Estimated by a model fitted to DFT

- wurtzite GaN in P63mc, I on N's site next to La on Ga's site: surrogate hybrid DFT (HSE06) binding energy for I(N)⁺² + La(Ga)⁰ → (I(N)–La(Ga))⁺² (isolated defects minus complex) 0.29 eV
- monoclinic HfO2 in P21/c, Fe on Hf's site next to W on Hf's site: surrogate hybrid DFT (HSE06) (remark: shallow levels aren't counted) (-3/-2) charge transition level above the VBM 5.33 eV